{"formula": "AgAl5Te8", "sg": "C2", "case": "(11-1) slab", "xc": "ML-r²SCAN+rVV10", "E_surf [J/m^2]": 0.5}
{"formula": "modified-fluorite RuO2", "case": "(211) slab", "xc": "ML-r²SCAN", "E_surf [J/m^2]": 1.7}
{"formula": "Rb2ZrO3", "sg": "Cmcm", "case": "(100) slab", "xc": "ML-r²SCAN", "E_surf [J/m^2]": 0.4}
{"formula": "KSb3S5", "sg": "P2_1/c", "case": "(12-1) slab", "xc": "ML-r²SCAN+rVV10", "E_surf [J/m^2]": 0.3}
{"formula": "La2Pd3Al", "sg": "P6_3/mmc", "case": "(10-11) slab", "xc": "ML-r²SCAN", "E_surf [J/m^2]": 1.1}
{"formula": "PbHfSe3", "sg": "Pnma", "case": "(001) slab", "xc": "ML-r²SCAN", "E_surf [J/m^2]": 0.2}
{"formula": "Hf2AlSi2", "sg": "P4/mbm", "case": "(111) slab", "xc": "ML-r²SCAN", "E_surf [J/m^2]": 1.4}
{"formula": "TiV2SnN", "sg": "Cmcm", "case": "(130) slab", "xc": "ML-r²SCAN", "E_surf [J/m^2]": 1.3}
{"formula": "CdZnTe2", "sg": "P-4m2", "case": "(113) slab", "xc": "ML-r²SCAN", "E_surf [J/m^2]": 0.3}
{"formula": "CdLuAlSiAs4", "sg": "Pc", "case": "(010) slab", "xc": "ML-r²SCAN", "E_surf [J/m^2]": 0.6}
{"formula": "BaPtS4", "sg": "P-1", "case": "(100) slab", "xc": "ML-r²SCAN+rVV10", "E_surf [J/m^2]": 0.4}
{"formula": "Sr3Pd2O5", "sg": "Immm", "case": "(001) slab", "xc": "ML-r²SCAN", "E_surf [J/m^2]": 0.7}
{"formula": "Li2Zn2InAlAs4", "sg": "I-42m", "case": "(110) slab", "xc": "ML-r²SCAN", "E_surf [J/m^2]": 0.6}
{"formula": "NbBr3Cl", "sg": "C2/m", "case": "(10-1) slab", "xc": "ML-r²SCAN+rVV10", "E_surf [J/m^2]": 0.2}
{"formula": "SeO3", "sg": "R-3m", "case": "(10-17) slab", "xc": "ML-r²SCAN", "E_surf [J/m^2]": 0.2}
{"formula": "DyFe4Si2", "sg": "Pnnm", "case": "(010) slab", "xc": "ML-r²SCAN", "E_surf [J/m^2]": 2.1}
{"formula": "SiAsH", "sg": "R3m", "case": "(0001) surface", "xc": "ML-r²SCAN+rVV10", "E_surf [J/m^2]": 0.1}
{"formula": "Sr8P5F", "sg": "I-4", "case": "(100) slab", "xc": "ML-r²SCAN+rVV10", "E_surf [J/m^2]": 0.8}
{"formula": "Na2NiTeAs2", "sg": "R-3", "case": "(3-1-21) slab", "xc": "ML-r²SCAN+rVV10", "E_surf [J/m^2]": 0.5}
{"formula": "V2OF5", "sg": "I4/mmm", "case": "(110) slab", "xc": "ML-r²SCAN", "E_surf [J/m^2]": 0.4}
{"formula": "Rb3CrSe4", "sg": "Pnma", "case": "(100) slab", "xc": "ML-r²SCAN+rVV10", "E_surf [J/m^2]": 0.3}
{"formula": "AuTa2Sb", "sg": "P4/nmm", "case": "(001) slab", "xc": "ML-r²SCAN", "E_surf [J/m^2]": 0.2}
{"formula": "ZrGaCoTe3", "sg": "P-31m", "case": "(10-11) surface", "xc": "ML-r²SCAN", "E_surf [J/m^2]": 0.2}
{"formula": "In2V2O7", "sg": "C2/m", "case": "(100) surface", "xc": "ML-r²SCAN", "E_surf [J/m^2]": 0.8}